Machine-learning estimates, not calculations

According to ML-HSE06, a Ta_{Al}-Li_{Al} pair in corundum (Al2O3) has an Eb (neutral defects, positive = bound) of 10.14 eV.
At the surrogate HSE06 level, a Mn_{i}-Fe_{Mo} pair in 2H-MoS2 (P63/mmc) shows an Eb ((Fe_{Mo}-Mn_{i})^× from Fe_{Mo}^× + Mn_{i}^×, positive = bound) of 0.15 eV.
At the ML-estimated HSE06 level, an O_{i}-Ag_{Si} pair in 4H-SiC (P63mc) shows an Eb ((Ag_{Si}-O_{i})^× from Ag_{Si}^× + O_{i}^×, positive = bound) of 1.13 eV.
At the ML-HSE06 level, a Sn_{Ge}-Pt_{Ge} pair in Ge shows an Eb (EF = Ev + Eg/2, positive = bound) of 0.18 eV.
According to ML-predicted HSE06, a Ti_{Ga}-Nb_{Ga} pair in beta-Ga2O3 has an Eb ((Nb_{Ga}-Ti_{Ga})^•• from Nb_{Ga}^• + Ti_{Ga}^•, positive = bound) of -0.29 eV.
At the estimated HSE06 level, a Mo_{Hf}-Be_{Hf} pair in ferroelectric orthorhombic HfO2 shows an Eb ((Be_{Hf}-Mo_{Hf})′′′′′′ from Be_{Hf}′′ + Mo_{Hf}′′′′, positive = bound) of -0.77 eV.
At the surrogate HSE06 level, a P_{N}-Ni_{Al} pair in AlN shows an Eb ((Ni_{Al}-P_{N})^•••• from Ni_{Al}^• + P_{N}^•••, positive = bound) of 2.27 eV.
According to surrogate HSE06, a Vac_{Si}-Be_{Si} pair in Si has an Eb (neutral defects, positive = bound) of 2.32 eV.
According to ML-estimated HSE06, a N_{i}-Cl_{O} pair in monoclinic ZrO2 has an Eb ((Cl_{O}-N_{i})^× from Cl_{O}^• + N_{i}′, positive = bound) of 0.48 eV.
According to ML-estimated HSE06, a Br_{Si}-B_{Ge} pair in zinc-blende SiGe (F-43m) (ordered mixed crystal) has an Eb (neutral defects, positive = bound) of 1.44 eV.
At the estimated HSE06 level, an O_{i}-Be_{i} pair in antiferrodistortive SrTiO3 shows an Eb ((Be_{i}-O_{i})^× from Be_{i}^•• + O_{i}′′, positive = bound) of 0.47 eV.
According to ML-predicted HSE06, a Li_{i}-Al_{Hf} pair in HfZrO4 (Pc) (ordered mixed crystal) has an Eb (neutral defects, positive = bound) of 5.14 eV.
At the ML-HSE06 level, Mg on Ga's site next to S on O's site in InGaZnO4 (P2/m) (an ordered alloy) shows an Eb (p-type limit, EF = Ev, positive = bound) of 2.89 eV.
At the ML-estimated HSE06 level, a Ti_{Zn}-Fe_{Zn} pair in cubic ZnS shows an Eb ((Fe_{Zn}-Ti_{Zn})′ from Fe_{Zn}′ + Ti_{Zn}^×, positive = bound) of 0.18 eV.
At the ML-estimated HSE06 level, a N_{i}-Cd_{Ga} pair in GaN shows an Eb ((Cd_{Ga}-N_{i})^•• from Cd_{Ga}^× + N_{i}^••, positive = bound) of 1.79 eV.
According to estimated HSE06, an O_{i}-Cu_{i} pair in bixbyite In2O3 (Ia-3) has an Eb ((Cu_{i}-O_{i})^• from Cu_{i}^• + O_{i}^×, positive = bound) of 0.62 eV.